Estimates, from a fitted model

For each compound: ML-estimated enthalpy of formation [eV/atom]; ML-estimated melting point [K]
P2Sr3 (No. 137) | -1.2 1700
Pt5Sn3 | -0.56 1500
Li9RbTe5 | -1.2 1200
Rb3Te11Zr3 | -0.9 1200
ZnCu2BaSe4 | -0.9 1100
Ba2ClLiO6 | -1.8 1100
Ga2Nb | -0.32 1600
CsN | -0.19 650
In6Ag7SbTe9S6 | -0.33 950
Sc0.95Y0.05H2 | -0.71 1400
In2SeTe2 | -0.49 1000
NaInH2CO5 | -1.6 1000
ClI3Li4 | -1.6 750
BrLaTe | -2.0 1500
AlO3 | -2.1 1200
CuF5Rh | -1.8 940
Cs2Mn18Sn20Tm3 | -0.20 1200
MgSn0.25Ti0.75O3 | -3.0 1900
Cs2SnBr3.22Cl2.78 | -1.6 780
MnTeO4 | -1.5 1400
Fe1.92SiNi0.08O4 | -2.2 1600
Fe2GdO6Tm | -2.8 2000
Ba2Dy2O8STi2 | -3.5 1900
InPrTe3 | -1.1 1200